Learned estimates of DFT results (not first-principles results)

ML-r²SCAN run on Al6Au5(100) slab [Immm] finished: surface energy = 0.91 J/m2